Estimates, from a fitted model

ML-estimated incompressibility [gigapascals]
Tl1.9Cd0.1Mn2O7 | 204
AgO2Y | 116
Na4PbS4 | 23.3
monoclinic LiN1.8Ba1.2 (No. 12) | 43.1
BiF6In | 19.7
tetragonal Se4Ta (No. 103) | 46.3
TlNi2S1.9O0.1 | 48.4
BaS5SnTi | 39.6
K4MoSe3O14 | 23.4
Ir2Lu2O13Si3 | 154
LuMg2 | 48.3
P2Te2Se (R-3m) | 38.8
Mg0.46Mn0.54Cr2O4 | 198
Mn2Si | 153
Fe1.25Mg0.75SiO4 | 144
hexagonal HfZr2 (No. 191) | 100
cubic Dy2Te7Zr2 (No. 227) | 44.1
Sc3Te4 | 46.3
BiCl7Cs2SeTe | 14.6
Ge2MgNa2O6 | 71
LaGdO3 | 135
CuF5In | 38.8
FFe3N | 140
Ir0.08Ru0.92 | 322